Q: What does ML-r2SCAN+rVV10 give for an indium (101)/V$_3$S (110) junction?
A: The contact potential is 0.36 eV.

Q: What does ML-r2SCAN+rVV10 give for I4/mcm Ta2B(001) on P63/mmc Ru(10-11), fit 3?
A: The contact potential is 0.05 eV.

Task: estimate the ML-r2SCAN+rVV10 result for P4/mmm TiAl(101) on Fd-3m LaPt2(111).
Answer: contact potential 0.61 eV

Q: What does ML-r2SCAN+rVV10 give for a sodium (100)/potassium (110) junction?
A: The contact potential is 0.32 eV.

Q: What does ML-r2SCAN+rVV10 give for Pm-3m ScPd3(100) on Im-3m W(110), fit 2?
A: The contact potential is -0.21 eV.

Task: estimate the ML-r2SCAN+rVV10 result for a LaRh$_2$ (111)/Nb$_4$AlC$_3$ (0001) junction.
Answer: contact potential -1.60 eV

Q: What does ML-r2SCAN+rVV10 give for Fd-3m NdPt2(111) on Fm-3m TiN(100)?
A: The contact potential is 1.30 eV.

Q: What does ML-r2SCAN+rVV10 give for a PrHg (110)/nickel monosilicide (011) junction?
A: The contact potential is -1.51 eV.

Task: estimate the ML-r2SCAN+rVV10 result for a La$_2$BiO$_2$ (101)/iron (111) junction.
Answer: contact potential -0.70 eV

Q: What does ML-r2SCAN+rVV10 give for a cobalt aluminide (110)/titanium monosilicide (110) junction?
A: The contact potential is 0.89 eV.

Task: estimate the ML-r2SCAN+rVV10 result for a Ta$_3$AlC$_2$ (0001)/dititanium oxide (01-11) junction.
Answer: contact potential 1.49 eV

Q: What does ML-r2SCAN+rVV10 give for P4/mmm NbIr(101) on I4/mcm Mo5Si3(110), fit 4?
A: The contact potential is -0.16 eV.

Task: estimate the ML-r2SCAN+rVV10 result for a Pd$_7$Se$_2$ (100)/Cu$_3$Sn (100) junction.
Answer: contact potential 0.26 eV

Q: What does ML-r2SCAN+rVV10 give for a TbHg (110)/RhHg (110) (P4/mmm) junction?
A: The contact potential is -0.98 eV.

Task: estimate the ML-r2SCAN+rVV10 result for a lithium (100)/titanium hydride (112) junction.
Answer: contact potential -0.33 eV

Q: What does ML-r2SCAN+rVV10 give for Ccce AuSn4(010) on Fm-3m HoAs(100)?
A: The contact potential is 0.27 eV.

Q: What does ML-r2SCAN+rVV10 give for a chromium dioxide (100)/ruthenium (0001) junction?
A: The contact potential is 1.41 eV.

Task: estimate the ML-r2SCAN+rVV10 result for a pentavanadium trisilicide (110)/V$_2$B$_3$ (010) junction.
Answer: contact potential 0.06 eV

Task: estimate the ML-r2SCAN+rVV10 result for a tantalum disilicide (10-11)/molybdenum phosphide (10-11) junction.
Answer: contact potential 0.34 eV

Q: What does ML-r2SCAN+rVV10 give for a CaAg (010)/palladium (110) junction?
A: The contact potential is -2.14 eV.

Task: estimate the ML-r2SCAN+rVV10 result for a Ti$_2$AlC (0001)/Zr$_5$Si$_3$ (10-10) junction.
Answer: contact potential 0.85 eV

Task: estimate the ML-r2SCAN+rVV10 result for a titanium disilicide (010) (Cmcm)/TaNi$_3$ (100) junction, coincidence cell 2.
Answer: contact potential -0.39 eV

Task: estimate the ML-r2SCAN+rVV10 result for a monoclinic molybdenum dioxide (010)/ditungsten carbide (101) junction.
Answer: contact potential 1.81 eV

Task: estimate the ML-r2SCAN+rVV10 result for P4/mmm BaNb4O6(100) on R-3m Bi(01-15).
Answer: contact potential -0.83 eV

Q: What does ML-r2SCAN+rVV10 give for a TiW (100) [bcc (100)]/tungsten monoboride (001) junction?
A: The contact potential is -0.89 eV.

Task: estimate the ML-r2SCAN+rVV10 result for a copper (100)/Nb$_3$Al$_2$C (100) junction.
Answer: contact potential 0.55 eV

Task: estimate the ML-r2SCAN+rVV10 result for an aluminum (111)/Cu$_3$Sn (001) junction.
Answer: contact potential -0.47 eV

Q: What does ML-r2SCAN+rVV10 give for Cmc21 MoP2(010) on I41/amd MoB(001)?
A: The contact potential is 0.29 eV.

Q: What does ML-r2SCAN+rVV10 give for P63/mmc Ti2AlC(0001) on P6/mmm NbAu2(10-10)?
A: The contact potential is 0.24 eV.

Task: estimate the ML-r2SCAN+rVV10 result for P63/mmc ZrNi3(0001) on Cmcm ScGe2(010).
Answer: contact potential -0.57 eV

Task: estimate the ML-r2SCAN+rVV10 result for a nickel monoaluminide (110)/hafnium diboride (10-11) junction.
Answer: contact potential 0.52 eV

Task: estimate the ML-r2SCAN+rVV10 result for a scandium monosilicide (001)/lithium (100) junction.
Answer: contact potential 0.57 eV